{"formula": "RbWO3", "sg": "Im-3, #204", "case": "neutral missing O atom, O-rich", "xc": "ML-DFT-r2SCAN", "formation energy [eV]": 6.1}
{"formula": "SrCd2Sb2", "sg": "Pnma, #62", "case": "neutral missing Cd atom, Cd-rich", "xc": "ML-r²SCAN+rVV10", "formation energy [eV]": 0.7}